Estimates for ideal, clean interfaces

| Formula | Theory | Remark | Ideal work of separation [J/m²] |
|---|---|---|---|
| I4/mmm TaNi2(001) on I4/mmm OsAl2(001) | ML-predicted r2SCAN+rVV10 | this method failed a lab check: work of separation | 4.88 |
| Ru(0001) on CaCO3(10−14) (calcite structure) | ML-predicted r2SCAN+rVV10 | this method failed a lab check: a work of adhesion's change between two substrates | 0.85 |